Values estimated by a neural network for real and hypothetical materials:

[ML-r2SCAN] TiOSi (I4/mmm): intrinsic resistivity at 300 K = 27.2 μΩ cm
[ML-r2SCAN] Pd4Se (palladium selenide) (P-1): intrinsic resistivity at 300 K = 44.9 μΩ cm